Approximate values from a learned model for known or invented materials:

| Compound | Space group | Case | Theory | Result |
|---|---|---|---|---|
| V8Si9As7(001) surface | No. 99 | - | an ML model of the study of adsorption in HSE06+D4 (starting from r2SCAN's structures) | E_ads(F) from HSE06+D4 0.1 eV |
| CaNi5 | P6/mmm | (11-20) surface | ML-RPBE | E_ads(H) from RPBE -0.7 eV |
| CoCu2As3Se3(100) surface | No. 62 | - | an ML model of the study of adsorption in HSE06+D4 (starting from r2SCAN+rVV10's structures) | energy of adsorption of CO from the D4-corrected HSE06 hybrid functional -1.0 eV |
| ScVGe(001) surface | No. 59 | - | ML-RPBE | E_ads(H) from RPBE -0.1 eV |
| Pd7Se4(100) surface | No. 215 | - | an ML model of the study of adsorption in HSE06+D4 (starting from r2SCAN+rVV10's structures) | E_ads(O) from HSE06+D4 2.0 eV |
| TiCr2Ir3(101) surface | No. 51 | - | an ML model of the study of adsorption in HSE06+D4 (starting from r2SCAN's structures) | E_ads(Cl) from HSE06+D4 -2.2 eV |
| Zr2Re3Zn(01-12) surface | No. 166 | - | ML-RPBE | E_ads(N) from RPBE -2.1 eV |
| Mg2Ti(02-21) surface | No. 164 | - | ML-RPBE | E_ads(Cl) from RPBE -2.0 eV |